# Values estimated by a neural network for known or invented materials (not simulated directly)

Cu7Sn8 (P2/m, #10) was studied in ML-DFT-r2SCAN, where its bulk modulus K equals 84 GPa. Within ML-DFT-r2SCAN, a GaOs gate on amorphous HfSiO4 (remark: a learned potential made the glass; this method failed a lab check) is found to have an EWF of 4.28 eV.